A fitted model's guesses for possibly hypothetical materials (not first-principles results):

NbSn15Ge8Si7As [P1]; ML-r²SCANh; formation energy per atom: 0.10 eV/atom